Surrogate-model predictions

Compound, Space group, Case, Method, Remark, Transition level above valence band (+1/0) [eV]
3C-SiC, F-43m, nearest-neighbor pair of Sr at a C site and a P_Si substitution, ML-estimated HSE06, shallow levels aren't counted, 1.1